Machine-learning estimates, not calculations

{"compound": "Zn (0001) in contact with ZrO2 (001) (tetragonal zirconia structure)", "method": "ML-predicted r2SCAN+rVV10", "remark": "this method failed a lab check: a work of adhesion's change between two substrates", "work of separation [J/m²]": 0.48}
{"compound": "I41md NbP(101) on P6/mmm TiB2(0001)", "method": "ML-predicted r2SCAN+rVV10", "work of separation [J/m²]": 4.95}
{"compound": "I-42d MgGeAs2 (100) on R-3m Ca2Pt3O8 (0001)", "method": "ML-predicted r2SCAN+rVV10", "work of separation [J/m²]": 1.21}
{"compound": "Pm-3m TmIn3 (110) on P4/nmm BaHI (001)", "method": "ML-predicted r2SCAN+rVV10", "remark": "this method failed a lab check: work of separation", "work of separation [J/m²]": 0.42}